# ML estimates for real and hypothetical materials (not simulated directly)

KAg₂NbO₄ in I4̄2m / ML-HSEsol / E_f -1.6 eV atom⁻¹
Mg₂RuH₆ (210) in Fm3̄m / ML-r2SCAN+rVV10 / VBM depth below vacuum 5.7 eV
CaZn₂O(GeO₃)₂ in R32 / ML-HSE06 hybrid DFT / estimated bandgap 4.4 eV
CaBr2·6H2O in P321, H vacancy / ML-DD-RSH-CAM (remark: further charges may be stable) / trap level Et − Ev (0/+) 2.1 eV
Ge(110) with a La₄Rh₃ overlayer / ML-r2SCAN meta-GGA / interfacial energy γ -0.7 J m-2
2L-CrGeTe / ML-r2SCAN+rVV10 (remark: this method failed a lab check) / work of adhesion 0.39 J m-2
ScNi₂(110) deposited on hexagonal MoTe₂(0001) / ML-r2SCAN+rVV10 with HSE06 band edges (remark: this method failed a lab check) / n-type Schottky barrier height 0.4 eV
CaSnAsP in I2₁2₁2₁, B at the Sn position / an ML model of the study of a defect (r2SCAN+rVV10, against HSE06's band edges) (remark: further charges may be stable) / defect formation enthalpy at mid-gap EF under the growth conditions most favourable to the defect 2.0 eV
Mn₄Cu₃Sn (011̄2) in R3̄m / ML-r2SCAN meta-GGA / electron work function 4.1 eV
GaAs/AlAs₀.₅₆₂₅Sb₀.₄₃₇₅ on a (001) InAs substrate / ML-HSE06 + SOC (remark: this method failed a lab check) / band offset VBM(GaAs) − VBM(AlAs₀.₅₆₂₅Sb₀.₄₃₇₅) 0.3 eV
AgCdAlTe₃ in I4̄2d / ML-r2SCAN+rVV10 / estimated bandgap 1.3 eV
Ca₂ScMgO in P4/mmm / ML-r2SCAN meta-GGA / plasma energy 2.8 eV
N-terminated diamond(110) with an YGa₂ overlayer / ML-r2SCAN meta-GGA / interfacial energy γ 4.8 J m-2
Rh(111)–1L PdS₂ interface / ML-r2SCAN+rVV10 with HSE06 band edges (remark: this method failed a lab check) / n-type Schottky barrier height 0.8 eV
Ba₃Rh(BO₃)₃ in R3̄ / ML-r2SCAN meta-GGA / shear modulus G 43 GPa
a-SiO₂/(Ti,Po)Ox/a-HfO₂ (Ti:Po = 75:25 in the interlayer) / ML-r2SCAN meta-GGA (remark: a learned potential made the glass; this method failed a lab check; the HfO2 is largely crystalline) / Vth change -0.57 V
LiCuO in I4/mmm, antisite Cu on the Li sublattice / ML-r2SCAN with HSE06 band edges (remark: further charges may be stable) / trap level Et − Ev (−/0) 2.3 eV
Rh2Ge3Se3 in R-3, N on Se's site / ML-HSE06 hybrid DFT (remark: further charges may be stable) / trap level Et − Ev (−/0) 0.0 eV
Ca4TiN4 in P-1, S on N's site / ML-HSE06 hybrid DFT (remark: further charges may be stable) / trap level Et − Ev (0/+) 2.3 eV
TaCoRu (101̄3) in P6₃/mmc / ML-r2SCAN meta-GGA / electron work function 4.4 eV
TiN(001)–Si₃N₄(101̄0) (β-silicon nitride type) interface / ML-r2SCAN+rVV10 with HSE06 band edges / n-type Schottky barrier height 3.2 eV
TlTaWMoSe₆ in P6̄ / ML-r2SCAN+rVV10 / mh* 1.1 m₀
TbSc₂ZnCd in P422 / ML-r2SCAN meta-GGA (remark: 4f levels left out) / estimated bandgap 0.0 eV
Pt₉Ag₁₇As (101̄4) in R3m / ML-r2SCAN meta-GGA / E_surf 1.2 J m-2